Surrogate-model predictions

estimated HSE06 hybrid DFT gives Na on Si's site next to interstitial Cr in α-quartz SiO2 (P3221) an association energy for Na(Si)^{-3} + Cr(i)^{+1} ⇌ (Na(Si)-Cr(i))^{-2} (energy cost of separating the pair) of 3.59 eV.
estimated HSE06 hybrid DFT predicts that a defect pair of Be incorporated on the In sublattice and Sn incorporated on the In sublattice in bixbyite In2O3 (Ia-3) has an association energy for Be(In)^{-1} + Sn(In)^{+1} ⇌ (Be(In)-Sn(In))^{0} (energy cost of separating the pair) of 0.43 eV.